Surrogate-model predictions

wurtzite gallium mononitride [P63mc, hexagonal], N_i-v_Ga pair by ML-HSE → E_b for v_Ga^{2-} + N_i^{+} ⇌ (v_Ga-N_i)^{-} (energy cost of separating the pair) 3.82 eV
wurtzite beryllium monoxide [P63mc, hexagonal], Y_Be-K_Be pair by ML-estimated HSE → E_b for K_Be^{0} + Y_Be^{+} ⇌ (K_Be-Y_Be)^{+} (energy cost of separating the pair) 0.7 eV
zinc-blende gallium monoarsenide, v_As-Ca_Ga pair by estimated HSE → E_b for E_F = E_v + E_g/2 (energy cost of separating the pair) 1.2 eV
hafnon (hafnium(IV) silicate), F_i-Y_Si pair by estimated HSE → E_b for Y_Si^{-} + F_i^{-} ⇌ (Y_Si-F_i)^{2-} (energy cost of separating the pair) 0.31 eV
c-elemental silicon, complex of interstitial vanadium and interstitial Co by ML-HSE → E_b for Co_i^{0} + vanadium_i^{0} ⇌ (Co_i-vanadium_i)^{0} (energy cost of separating the pair) 0.93 eV
2H-moly disulfide, O_i-Sr_Mo pair by surrogate HSE → E_b for Sr_Mo^{0} + O_i^{0} ⇌ (Sr_Mo-O_i)^{0} (energy cost of separating the pair) 0.74 eV
sapphire (aluminum(III) oxide), Fe_Al-Cu_Al pair by ML-predicted HSE → E_b for Cu_Al^{+} + Fe_Al^{2+} ⇌ (Cu_Al-Fe_Al)^{3+} (energy cost of separating the pair) -0.33 eV
cubic diamond (carbon), complex of interstitial vanadium and a Ga substitutional by ML-HSE → E_b for neutral pair from neutral constituents (energy cost of separating the pair) 4.89 eV